A fitted model's guesses for known or invented materials (not simulated directly)

We ran ML-DFT-r2SCAN on K5LaO4 (Pmmn) and found that its density of states effective mass of holes is 9 m0.